* potassium molybdate [No. 227], 300 K: ML-r²SCAN+U isotopically pure lattice thermal conductivity 1.25 W/(m K)
* FGeO4P [No. 162], 300 K: ML-r2SCAN isotopically pure lattice thermal conductivity 11.1 W/(m K)
* lutetium bromide [No. 70], temperature: 300: ML-r2SCAN mean lattice thermal conductivity with one isotope of each element at 300 K by the Boltzmann equation in r2SCAN 0.84 W/(m K)
* PbSb2Te4 [No. 166]: ML-r²SCAN+rVV10 mean lattice thermal conductivity with one isotope of each element at 300 K by the Boltzmann equation in r2SCAN 1.15 W/(m K)
* KSc4Tl3Te8 [P-1]: ML-r²SCAN+rVV10 mean lattice thermal conductivity with one isotope of each element at 300 K by the Boltzmann equation in r2SCAN 0.67 W/(m K)
* ordered MgSe0.75S0.25 [No. 31], 300 K: ML-r²SCAN+rVV10 isotopically pure lattice thermal conductivity 12.9 W/(m K)
* tin niobate [No. 160], 300 K: ML-r2SCAN isotopically pure lattice thermal conductivity 1.39 W/(m K)
* CaPt2O3 [I-4m2], temperature: 300: ML-r2SCAN mean lattice thermal conductivity with one isotope of each element at 300 K by the Boltzmann equation in r2SCAN 14.8 W/(m K)